Surrogate-model predictions

Task: estimate the ML-estimated r²SCAN+rVV10 result for I-42d CuGaSe2(110) on F-43m NdPdBi(110).
Answer: work of separation 1 J/m²

Task: estimate the ML-estimated r²SCAN+rVV10 result for the tetragonal Sm<sub>2</sub>O<sub>2</sub>Te (103)/rhombohedral TlBiTe<sub>2</sub> (0001) interface.
Answer: work of separation 0.34 J/m²